W(110) on an Al-terminated AlB2(0001) substrate by ML-r²SCAN+rVV10 (remark: this method failed a lab check) -> work of separation 4.51 J/m²
SrGeSe(0001) [#166] by ML-r²SCAN+rVV10 -> surface energy 0.39 J/m²
melt-quenched amorphous GeO2-Ga2O3-SiO2 (13.6 mol% Ga2O3 and 11.4 mol% SiO2, balance GeO2) by ML-r²SCAN+rVV10 (remark: a learned potential made the glass) -> formation energy -1.87 eV/atom
melt-quenched amorphous S79Te18As3 by ML-r²SCAN (remark: a learned potential made the glass) -> static dielectric constant 9.2
IrPd6Br3 [R-3c] by ML-r²SCAN+rVV10 -> estimated band gap 0.00 eV
RuAl(110)–ML WS2 interface by ML-r²SCAN+rVV10 with HSE06 band edges (remark: this method failed a lab check) -> electron barrier 0.84 eV
EuMn(OH)2F2 [P3m1] by ML-r²SCAN+U+rVV10 -> formation energy -2.38 eV per atom
RbLi(NH2)2 [Pnma] by ML-r²SCAN+rVV10 (remark: without LO-TO splitting) -> highest zone-center phonon 3507 cm⁻¹
LiRa2RuO6 [Fm-3m], (111) surface by ML-r²SCAN -> work function 3.80 eV
Cr2SnSe5 [#5] by ML-G0W0 with spin-orbit coupling -> estimated band gap 0.84 eV
In0.1875Al0.4375Ga0.375As0.375Sb0.625/InAs heterostructure on InAs(001) by ML-HSE06 with spin–orbit coupling (remark: this method failed a lab check) -> hole barrier from the first layer into the second 0.28 eV
Nb3Sn(111) on top of La2Si2O7(001), coincidence cell 2 by ML-r²SCAN+rVV10 (remark: this method failed a lab check) -> work of separation 1.85 J/m²
BaMgAs2 [#44] by ML-PBEsol -> phonon-limited resistivity at 300 K 69 μΩ cm
CaY2O4 [#227], Li at an interstitial site by an ML model of the study of a defect (r²SCAN, against HSE06's band edges) (remark: further charges may be stable) -> defect's formation energy in mid-gap, under the growth that favours it -1.02 eV
Ca2GaN2H [#62] by ML-r²SCAN -> shear modulus 53 GPa
Ge3Cu3O [Fd-3m], (100) surface by ML-r²SCAN -> surface energy 0.59 J/m²
β-Al1.25In0.25Ga0.5O3/β-AlIn0.5Ga0.5O3 heterostructure on β-Ga2O3(001) by an ML model of a dielectric-dependent hybrid with spin–orbit coupling (remark: this method failed a lab check) -> electron barrier from the first layer into the second -0.52 eV
Zr3Si2 on SiGe(110) by ML-r²SCAN with HSE06 band edges (remark: this method failed a lab check) -> electron barrier 0.53 eV
YNi5 contact to c-BN(001) by ML-r²SCAN with HSE06 band edges (remark: this method failed a lab check) -> electron barrier 3.70 eV
CsCr5S8 [C2/m], F on S's site by ML-r²SCAN+rVV10 with HSE06 band edges (remark: further charges may be stable) -> transition level above valence band (+1/0) 1.63 eV
Pt3Sn(111) on an anatase-structured TiO2(101) substrate by ML-r²SCAN+rVV10 (remark: this method failed a lab check) -> work of separation 0.72 J/m²
C14H18N3OP [#36] by ML-r²SCAN and r²SCAN+rVV10 -> static dielectric constant 3.62
V2Ni7(10-11) [#166] by ML-r²SCAN -> work function 4.70 eV
Ba0.5Sr0.5Hf0.25Ge0.75O3/BaZr0.25Ti0.75O3 heterostructure on KNb0.5Sb0.5O3(001) by an ML model of a dielectric-dependent hybrid with spin–orbit coupling (remark: this method failed a lab check) -> electron barrier from the first layer into the second -0.59 eV
AlGaN (6.25% Al)/InAlN (18.75% In) heterostructure on ZnO(0001) by ML-HSE06 with spin–orbit coupling (remark: this method failed a lab check) -> hole barrier from the first layer into the second 0.28 eV
ScCoPtGa [#216] by ML-r²SCAN -> plasma frequency 3.97 eV
SrZn2(AsO4)2·4H2O [#7] by ML-r²SCAN -> hole mass 10.8 m_e
IrTe2–ML ZrNCl interface by ML-r²SCAN+rVV10 with HSE06 band edges (remark: this method failed a lab check) -> electron barrier 0.45 eV
Ca3SnSe4 [#123], Se vacancy by ML-r²SCAN+rVV10 with HSE06 band edges (remark: further charges may be stable) -> transition level above valence band (0/-1) 0.85 eV
silicon carbide [#216], As substituting for Si by ML-r²SCAN with HSE06 band edges (remark: further charges may be stable) -> transition level above valence band (+1/0) 2.23 eV
BeCdTe2 [C2], at 300 K by ML-r²SCAN+rVV10 -> isotopically pure lattice thermal conductivity 6.1 W/(m K)
CuAu(101) on an YB2(10−11) substrate by ML-r²SCAN+rVV10 (remark: this method failed a lab check) -> work of separation 2.65 J/m²